Machine-learning estimates for materials that may not exist (not first-principles results).

Q: What does ML-r2SCAN give for O₄SbSc in No. 14?
A: The shear-wave speed cs is 4.34 km s⁻¹.

Q: What does ML-r²SCAN+rVV10 give for Sr6RhAu in C2/m?
A: The shear-wave speed cs is 1.60 km s⁻¹.

Task: estimate the ML-r2SCAN result for Mg₄NiPt₂ in No. 166.
Answer: shear-wave speed cs 2.11 km s⁻¹

Q: What does ML-r²SCAN+rVV10 give for PtSeTe in No. 156?
A: The shear-wave speed cs is 1.85 km s⁻¹.

Q: What does ML-r2SCAN give for Sr2PdPb in Immm?
A: The shear-wave speed cs is 1.50 km s⁻¹.

Task: estimate the ML-r2SCAN result for HfPd₄Sc₅ in No. 123.
Answer: shear-wave speed cs 2.38 km s⁻¹

Q: What does ML-r2SCAN give for Hf2IrAl in P21/m?
A: The shear-wave speed cs is 2.13 km s⁻¹.

Task: estimate the ML-r2SCAN result for Co₃Cu₂Ge₄Mn in No. 115.
Answer: shear-wave speed cs 2.58 km s⁻¹

Q: What does ML-r2SCAN give for Ag₅Au₇Mg₂VY in No. 63?
A: The shear-wave speed cs is 1.63 km s⁻¹.

Task: estimate the ML-r²SCAN+rVV10 result for Br₄H₂₄O₂V₁₉ in No. 1.
Answer: shear-wave speed cs 2.45 km s⁻¹

Task: estimate the ML-r2SCAN result for Y6RhAl2 in P-62m.
Answer: shear-wave speed cs 2.43 km s⁻¹

Q: What does ML-r2SCAN give for Rh4In3S5 in R3?
A: The shear-wave speed cs is 2.69 km s⁻¹.